crystal & theory & remark & interfacial work of separation [J m-2] \\
\hline
C49-structured TiSi$_{2}$(010) covered by TiAl(101) & ML-r2SCAN+rVV10 & this method failed a lab check & 3.38 \\
ZrC(110) covered by Ag(111) & ML-r2SCAN+rVV10 & this method failed a lab check & 2.44 \\
CuPd(110) on MoB2(10−14) (rhombohedral MoB2 structure) & ML-r2SCAN+rVV10 & this method failed a lab check & 3.50 \\
B-terminated W$_{2}$B(001) covered by Ru(0001) & ML-r2SCAN+rVV10 & this method failed a lab check & 5.20 \\
PtCoO$_{2}$(01$\bar{1}$2) covered by Bi(0001) & ML-r2SCAN+rVV10 & this method failed a lab check & 0.93 \\
Pd(001) on Ta-ended TaB2(0001) (aluminium diboride structure) & ML-r2SCAN+rVV10 & this method failed a lab check & 5.69 \\
Sn-terminated Ti$_{2}$SnC(0001) covered by Au(001) & ML-r2SCAN+rVV10 & this method failed a lab check & 2.19 \\
Ca-terminated CaTiO$_{3}$(010) covered by Y(0001) & ML-r2SCAN+rVV10 & this method failed a lab check & 1.76 \\
LiNbO$_{3}$(11$\bar{2}$0) covered by Sn(100) & ML-r2SCAN+rVV10 & this method failed a lab check & 0.43 \\
Co(0001) on Sc-ended ScB2(11−21) (aluminium diboride structure) & ML-r2SCAN+rVV10 & this method failed a lab check & 2.85 \\
TiN(001) covered by AgMg(110) & ML-r2SCAN+rVV10 & this method failed a lab check & 1.31 \\
O-terminated PdCoO$_{2}$(0001) covered by Pd(001) & ML-r2SCAN+rVV10 & this method failed a lab check & 2.71 \\
Au(001) on SnO2(100) (rutile structure) & ML-r2SCAN+rVV10 & this method failed a lab check & 0.79 \\
ZnTiO$_{3}$(0001) covered by Cu(001) & ML-r2SCAN+rVV10 & this method failed a lab check & 1.19 \\
YSi(010) covered by Ag(111) & ML-r2SCAN+rVV10 & this method failed a lab check & 1.80 \\
quartz-structured SiO$_{2}$(0001) covered by Cu(001) & ML-r2SCAN+rVV10 & this method failed a lab check & 0.32 \\
Ni(111) on Li3PO4(110) (lithiophosphate structure) & ML-r2SCAN+rVV10 & this method failed a lab check & 0.62 \\
Mo(110) on C(110) (diamond structure) & ML-r2SCAN+rVV10 & this method failed a lab check & 5.64 \\
SrMoO$_{4}$(001) covered by Ca(001) & ML-r2SCAN+rVV10 & this method failed a lab check & 1.29 \\
RuO$_{2}$(101) covered by Re(0001) & ML-r2SCAN+rVV10 & this method failed a lab check & 3.42 \\
YF$_{3}$(001) covered by Be(0001) & ML-r2SCAN+rVV10 & this method failed a lab check & 0.58 \\
Al-terminated Ti$_{2}$AlC(0001) covered by Ni(001) & ML-r2SCAN+rVV10 & this method failed a lab check & 4.58 \\
YVO$_{4}$(100) covered by Fe(110) & ML-r2SCAN+rVV10 & this method failed a lab check & 1.26 \\
MoSi$_{2}$(101) covered by Cu$_{3}$Au(111) & ML-r2SCAN+rVV10 & this method failed a lab check & 3.10 \\